Formula  Functional  Remark  Valence band offset of the first layer with respect to the second layer [eV]
BaTiO3/LaScO3 on KTaO3(001)  an ML model of a dielectric-dependent hybrid + SOC  this method failed a lab check  0.2